{"formula": "MoSe2 monolayer supported on Pd(110)", "xc": "ML-r2SCAN+rVV10 with HSE06 band edges", "remark": "this method failed a lab check", "electron barrier [eV]": 0.97}
{"formula": "K1 S4 Sb1 Sr1", "sg": "Pnma", "xc": "ML-r2SCAN+rVV10", "remark": "without LO-TO splitting", "top optical phonon [cm-1]": 414}
{"formula": "CaGa2SnGe2Te4Se4", "sg": "P1", "xc": "ML-r2SCAN+rVV10", "mean electron mass [m_e]": 0.49}
{"formula": "Ag1 Mo1 O3(110)", "sg": "Pm-3m", "xc": "an ML model of the study of adsorption in HSE06+D4 (starting from r2SCAN's structures)", "adsorption energy of S by HSE06+D4 [eV]": -0.65}
{"formula": "amorphous In30Se70", "xc": "ML-r2SCAN+rVV10", "remark": "a learned potential made the glass", "Young's modulus [GPa]": 27.3}
{"formula": "Cs4 Mo1 Se8 Si1", "sg": "Pnma", "case": "temperature: 300", "xc": "ML-r2SCAN+rVV10", "mean lattice thermal conductivity with one isotope of each element at 300 K by the Boltzmann equation in r2SCAN [W/(m K)]": 0.34}
{"formula": "InGaAs (56.25% In)–AlPSb (62.5% Sb) heterointerface, (001) orientation, at the in-plane lattice constant of InP", "xc": "ML-HSE06 + SOC", "remark": "this method failed a lab check", "hole barrier from the first layer into the second [eV]": -0.01}
{"formula": "Hf3 V1(111)", "sg": "Fm-3m", "xc": "ML-r2SCAN meta-GGA", "surface energy [J/m2]": 2.02}
{"formula": "Ca3 Cu2 O6 Sr1", "sg": "Cm", "xc": "ML-r2SCAN meta-GGA", "remark": "without LO-TO splitting", "top optical phonon [cm-1]": 595}
{"formula": "amorphous SiO2–Sc2O3–MgO (55.4 mol% SiO2, 20.5 mol% Sc2O3, 24.1 mol% MgO)", "xc": "ML-r2SCAN meta-GGA", "remark": "a learned potential made the glass", "formation energy [eV/atom]": -3.18}
{"formula": "Co1 In1 Mg1(021)", "sg": "Pmmm", "xc": "ML-r2SCAN meta-GGA", "work function [eV]": 3.98}
{"formula": "Br1 H3 Mg2", "sg": "Cmm2", "xc": "ML-r2SCAN+rVV10", "mean electron mass [m_e]": 0.50}
{"formula": "O17 Ra8 Sb4", "sg": "Cm", "xc": "ML-r2SCAN meta-GGA", "remark": "without LO-TO splitting", "top optical phonon [cm-1]": 717}
{"formula": "Hg1 O32 Pb7 Ti12(11-1)", "sg": "Cm", "xc": "ML-r2SCAN+rVV10", "surface energy [J/m2]": 0.82}
{"formula": "SrAl2Se4", "sg": "P21/m", "xc": "ML-r2SCANh", "static permittivity": 10.4}
{"formula": "TiS3 monolayer supported on Cd(10-10)", "xc": "ML-r2SCAN+rVV10 with HSE06 band edges", "remark": "this method failed a lab check", "electron barrier [eV]": 0.17}
{"formula": "Ni3Pt", "sg": "I4/mmm", "xc": "ML-r2SCAN meta-GGA", "mean linear thermal expansion at 300 K [ppm/K]": 11.3}
{"formula": "amorphous In37Ga32Ni18Zn13 oxide", "xc": "ML-r2SCAN+rVV10", "remark": "a learned potential made the glass", "formation energy [eV/atom]": -1.80}
{"formula": "crystalline Zn3Pt/a-Al2O3 interface", "xc": "ML-r2SCAN meta-GGA", "remark": "a learned potential made the glass; this method failed a lab check", "effective work function [eV]": 4.31}
{"formula": "MoSi2N4 monolayer supported on Ti3C2Cl2", "xc": "ML-r2SCAN+rVV10 with HSE06 band edges", "remark": "this method failed a lab check", "electron barrier [eV]": 1.24}
{"formula": "AlGaN2(0001) with a Ta2Si overlayer", "xc": "ML-r2SCAN meta-GGA", "interface energy [J/m²]": 1.57}
{"formula": "Ge1 Nb4 V3", "sg": "Pmm2", "xc": "ML-r2SCAN meta-GGA", "energy of formation [eV/atom]": -0.14}
{"formula": "Ti host with Se solute at T = 650 K", "xc": "ML-r2SCAN meta-GGA", "free energy of segregation to grain boundaries [eV]": -0.58}
{"formula": "K3Na2LiTeO6", "sg": "Cc", "xc": "ML-HSE06 hybrid DFT", "predicted band gap [eV]": 4.11}
{"formula": "monolayer PtS2 on Al(100)", "xc": "ML-r2SCAN+rVV10", "unrelaxed work of separation [J/m²]": 0.82}
{"formula": "Ag1 Mo2 Na3 O8", "sg": "P-421c", "xc": "ML-r2SCAN meta-GGA", "mean electron mass [m_e]": 3.7}
{"formula": "Ba2 Se5 Zn3(110)", "sg": "Cmc21", "xc": "ML-r2SCAN+rVV10", "surface energy [J/m2]": 0.54}
{"formula": "F4 Li3 Nb7 O19 Yb3", "sg": "Amm2", "xc": "ML-r2SCAN meta-GGA", "plasma frequency [eV]": 1.08}
{"formula": "amorphous Fe81P13Ni6", "xc": "ML-r2SCAN meta-GGA", "remark": "a learned potential made the glass", "formation energy [eV/atom]": -0.04}
{"formula": "As4 Ca1 Ru4 Sr1(010)", "sg": "Cmmm", "xc": "ML-r2SCAN meta-GGA", "work function [eV]": 1.95}
{"formula": "InAlAs (56.25% In)–AlGaSb (50% Al) heterointerface, (001) orientation, at the in-plane lattice constant of InAs", "xc": "ML-HSE06 + SOC", "remark": "this method failed a lab check", "hole barrier from the first layer into the second [eV]": -0.54}
{"formula": "Ba3 Sc4 Sr9 Te18", "sg": "P61", "xc": "ML-HSE06+D3", "energy of formation [eV/atom]": -1.77}